KAlTe (space group Pnma), (112) surface / ML-r2SCAN / surface energy γ 0.22 J/m2